Machine-learning estimates, not calculations

Mn migration by the interstitial mechanism in ZrO2 (space group P42/nmc) (tetragonal, charge +2) was studied in surrogate DFT-r2SCAN, where its migration barrier equals 2.17 eV.
Within estimated DFT-HSE06, La migration by the vacancy mechanism in ZnS (space group F-43m) (zinc-blende, on Zn's site, paired with a vacancy of Zn, charge -1) is found to have a migration barrier of 1.79 eV.
Within estimated DFT-r2SCAN, helium interstitial migration in NTi is found to have a migration barrier of 0.64 eV.
Within ML-DFT-r2SCAN, aluminum interstitial migration in rhombohedral LiO3Ta (space group R3c) (+1 charge state) is found to have a migration barrier of 1.55 eV.
The selenium–vacancy pair moving on the germanium sublattice in Ge (-2 charge state) was studied in surrogate DFT-HSE06, where its migration barrier equals 1.32 eV.
Arsenic interstitial migration in rhombohedral AlLaO3 (space group R-3c) (+1 charge state) was studied in ML-predicted DFT-r2SCAN, where its migration barrier equals 1.19 eV.
Within surrogate DFT-r2SCAN, tin interstitial migration in rutile O2Ti (space group P42/mnm) (neutral) is found to have a migration barrier of 1.18 eV.
The tin–vacancy pair moving on the zinc sublattice in OZn (-2 charge state) was studied in ML-DFT-HSE06, where its migration barrier equals 1.36 eV.
Iron interstitial migration in bixbyite O3Sc2 (space group Ia-3) (+2 charge state) was studied in ML-predicted DFT-HSE06, where its migration barrier equals 1.3 eV.
Within ML-predicted DFT-r2SCAN, P migration by the vacancy mechanism in BeO (space group P63mc) (wurtzite, on Be's site, paired with a vacancy of Be, charge -1) is found to have a migration barrier of 2.46 eV.
Iron interstitial migration in SeZn (+2 charge state) was studied in surrogate DFT-r2SCAN, where its migration barrier equals 0.53 eV.
W migration by the interstitial mechanism in Ga2O3 (space group C2/m) (β-phase, charge +4) was studied in ML-estimated DFT-HSE06, where its migration barrier equals 1.53 eV.
Niobium interstitial migration in zircon-type HfO4Si (space group I41/amd) (+4 charge state) was studied in ML-DFT-r2SCAN, where its migration barrier equals 0.91 eV.
The manganese–vacancy pair moving on the yttrium sublattice in bixbyite O3Y2 (space group Ia-3) (+1 charge state) was studied in ML-estimated DFT-r2SCAN, where its migration barrier equals 2.97 eV.
The silver–vacancy pair moving on the aluminum sublattice in AlN (-5 charge state) was studied in ML-DFT-r2SCAN, where its migration barrier equals 2.3 eV.
Within ML-DFT-r2SCAN, selenium interstitial migration in CdTe (-2 charge state) is found to have a migration barrier of 1.06 eV.
Within ML-estimated DFT-r2SCAN, Br migration by the interstitial mechanism in SiGe (space group F-43m) (ordered zinc-blende, charge +3) is found to have a migration barrier of 1.92 eV.
The zirconium–vacancy pair moving on the carbon sublattice in diamond-cubic C (space group Fd-3m) (neutral) was studied in ML-DFT-r2SCAN, where its migration barrier equals 9.45 eV.
Within ML-estimated DFT-r2SCAN, Cu migration by the interstitial mechanism in BAs (space group F-43m) (zinc-blende, charge 0) is found to have a migration barrier of 1.07 eV.
Manganese interstitial migration in ordered ferroelectric HfO4Zr (space group Pc) (+3 charge state) was studied in ML-DFT-HSE06, where its migration barrier equals 2.27 eV.
Copper interstitial migration in orthorhombic F3Y (space group Pnma) (+2 charge state) was studied in ML-DFT-r2SCAN, where its migration barrier equals 1.65 eV.
Within surrogate DFT-r2SCAN, tantalum interstitial migration in orthorhombic N2OSi2 (space group Cmc21) (+3 charge state) is found to have a migration barrier of 1.27 eV.
Within estimated DFT-r2SCAN, nitrogen interstitial migration in θ-Al2O3 (space group C2/m) (+3 charge state) is found to have a migration barrier of 1.18 eV.
Within ML-predicted DFT-r2SCAN, vanadium interstitial migration in GaP (+1 charge state) is found to have a migration barrier of 0.99 eV.